# Approximate values from a learned model for real and hypothetical materials

With ML-r²SCAN, we obtain for largely disordered Au3Ca on amorphous ZrO2 with 4.5 O/nm² between them (remark: a learned potential made the glass) an unrelaxed work of separation of 3.17 J/m².
With ML-r²SCAN, we obtain for crystalline Al₃Ta on top of a-Al₂O₃ (remark: a learned potential made the glass; this method failed a lab check) an effective work function of the metal on the dielectric of 3.74 eV.
With ML-r2SCAN+rVV10 with HSE06 band edges, we obtain for monolayer MoTe₂/PtTe (remark: this method failed a lab check) an n-type Schottky barrier height of 0.96 eV.
With ML-r2SCAN+rVV10, we obtain for amorphous Si₀.₅₃Al₀.₃₄Ca₀.₁₃O₁.₅₇₆N₀.₀₈₃ (remark: a learned potential made the glass) an E_form of -3.00 eV/atom.
Calculations on the Al₀.₇₅Ga₀.₂₅As₀.₉₃₇₅P₀.₀₆₂₅–In₀.₁₈₇₅Al₀.₃₇₅Ga₀.₄₃₇₅As₀.₇₅Sb₀.₂₅ heterointerface, pseudomorphic on In₀.₅₆₂₅Al₀.₄₃₇₅P(110) with ML-HSE06 + spin-orbit coupling (remark: this method failed a lab check) yield a valence band offset (first layer relative to the second layer) of -0.71 eV.
With ML-r²SCAN, we obtain for SrCaNi2P2 in P-3m1 a ħω_p of 4.62 eV.
With ML-r²SCAN, we obtain for Sc₂MgGa₃ in Fmmm, No. 69 a ħω_p of 3.76 eV.
With ML-r²SCAN, we obtain for amorphous SiO2/HfO2 with an oxide layer of 50% Ca and 50% Ti (remark: a learned potential made the glass; this method failed a lab check; the HfO2 is largely crystalline) a ΔVt of -0.442 V.
Calculations on TiSi₂ (010) [Cmcm]/GaPO₄ (101̄0), lattice match 3 with ML-r2SCAN+rVV10 with HSE06 band edges (remark: this method failed a lab check) yield an n-type Schottky barrier height of 0.73 eV.
With ML-r²SCAN, we obtain for Mg₃Al on top of a-Al₂O₃, interfacial oxygen 7 nm⁻² (remark: a learned potential made the glass) an unrelaxed work of separation of 2.92 J/m².
Calculations on CdNb on top of a-Al₂O₃ with ML-r²SCAN (remark: a learned potential made the glass) yield an unrelaxed work of separation of 0.68 J/m².
Calculations on Fm-3m RbBr(100) on Fm-3m SnF3(100) with ML-r2SCAN+rVV10 with HSE06 band edges yield a valence band offset (film relative to the substrate) of 0.50 eV.
With ML-HSE06 + spin-orbit coupling, we obtain for the InₓAl₁₋ₓP (x = 0.0625)–ZnₓMg₁₋ₓSe (x = 0.875) heterointerface, pseudomorphic on AlP₀.₈₇₅Sb₀.₁₂₅(001) (remark: this method failed a lab check) a valence band offset (first layer relative to the second layer) of 0.04 eV.
With ML-r2SCAN+U+rVV10, we obtain for Pr₂CCl₂ in R3̄m, No. 166 (remark: 4f levels left out) an estimated band gap Eg of 1.06 eV.
Calculations on Th5GeS4 in Immm with ML-HSE yield an estimated band gap Eg of 0.00 eV.
Calculations on KGd(CO₃)₂ in C2/c, No. 15 with ML-r²SCAN yield an enthalpy of formation of -2.28 eV/atom.
Calculations on a RbTmO₂ (0001)/LaOCl (001) heterostructure with ML-r2SCAN+rVV10 with HSE06 band edges (remark: 4f levels left out) yield a valence band offset (film relative to the substrate) of 4.40 eV.
With ML-HSE06 + spin-orbit coupling, we obtain for the MgSe₁₋ₓTeₓ (x = 0.0625)–InₓGa₁₋ₓAs (x = 0.75) heterointerface, pseudomorphic on InP(001) (remark: this method failed a lab check) a conduction band offset (second layer relative to the first layer) of -1.16 eV.
With ML-r²SCAN, we obtain for Ca₆SiO₈ in Fm3̄m, No. 225 (for T = 300 K) a lattice thermal conductivity without isotope scattering of 8.0 W m⁻¹ K⁻¹.
With ML-r2SCAN+rVV10 with HSE06 band edges, we obtain for TaB₂ (101̄2)/SrNiF₆ (112̄0) (remark: this method failed a lab check) an n-type Schottky barrier height of 0.47 eV.
With ML-r²SCAN, we obtain for Zn3CdTe4 in P3121 an enthalpy of formation of -0.52 eV/atom.
With ML-r2SCAN+rVV10, we obtain for KZnF₃ (100) on CuGaS₂ (101) (remark: this method failed a lab check) an interfacial work of separation of 0.66 J/m².
With ML-r²SCAN, we obtain for YMo₄Fe₈(101) surface in I4/mmm, No. 139 a surface formation energy of 2.39 J/m².
Calculations on a Zn-for-Cu substitution (Zn_Cu) in Cu₂InAlTe₄ in I4̄2m, No. 121 with ML-HSE (remark: further charges may be stable) yield a transition level ε(1+/0) measured from the VBM of 1.19 eV.